Task: estimate the ML-r2SCAN result for Ga4NiZn [I4/mcm, No. 140].
Answer: reflectance at 450 nm 68.5 %

Task: estimate the ML-r2SCAN result for Au4CuIn2La [R-3m, No. 166].
Answer: plasmonic quality factor −ε1/ε2 at 633 nm 0.57

Q: What does ML-r2SCAN+U and HSE06 give for CaMoO8Se2 [R-3, No. 148]?
A: The ionic permittivity is 8.5.

Q: What does ML-r2SCAN give for AsGaPd [Pmmn, No. 59]?
A: The cohesive energy of the solid is 3.64 eV per atom.